Estimates, from a fitted model

Columns: ML-estimated Debye temperature θ_D [K]; ML-estimated thermal conductivity [W/(m K)]; ML-estimated bulk modulus [gigapascals]; ML-estimated melting point [K]
BaPt0.7Rh0.3P is 230 2.4 90 1672
Ba$_{2}$GaNbO$_{6}$ (Fm$\bar{3}$m, No. 225) is 463 3.7 160 2080
Ce2H6Os is 323 3.9 78 1415
YbNbTiOZr (Im$\bar{3}$m, No. 229) is 268 9 120 1725
K$_{3}$LaSi$_{6}$O$_{15}$ is 465 1.8 57 1446
LuMgPt$_{4}$ is 251 14 180 2058
SnO3Al (Pm-3m) is 484 14 130 1592
Tl2Ni is 157 22 61 760
AsIr is 290 11 200 1616
Pr$_{0.08}$La$_{0.92}$Cu$_{0.4}$Te$_{2}$ is 213 0.8 53 1541
Zr$_{2}$Na$_{2}$Bi$_{2}$O is 179 1.4 53 1358
CaPt$_{3}$ is 257 34 170 1962
PrSi$_{2}$Ir$_{2}$ is 338 22 160 2408
ZnSiNi2Sb2 (F-43m) is 287 30 100 1135
Er$_{2}$Ga$_{9}$Ir$_{3}$ is 282 11 130 1499
Ho$_{2}$Ta$_{3}$CoPt$_{6}$ is 255 11 210 2061
NbNiSi$_{3}$Ti is 572 9 180 1806
LuPt is 207 40 130 2404
ScSiIr is 389 6.1 180 2299
Al$_{5}$Pd is 444 41 100 1079
CdGeLiPd is 253 45 90 1095
AlGe is 349 10 69 829
Li$_{3}$BeCl$_{5}$ is 313 1.6 24 699
Ag$_{4}$GeAs$_{10}$ is 244 1.1 66 911
Mg$_{3}$Al$_{2}$Ge$_{3}$O$_{12}$ is 665 4.3 160 1897
MnBi3Pd (Cmmm) is 110 9 44 725
CrN$_{2}$ (chromium dinitride) is 1003 56 330 1895
NdBiTeSO is 196 1.1 56 1366
Br0.5336Cl0.0464Rh0.36O2 (Pa-3) is 243 2.5 28 575
Bi$_{1.25}$Y$_{0.75}$Rh$_{3.5}$S$_{2}$ is 239 4.0 130 1447
Zr2Si2Ir is 414 16 180 2551
P$_{2}$PtSe$_{6}$ (C2/m, No. 12) is 173 4.6 26 842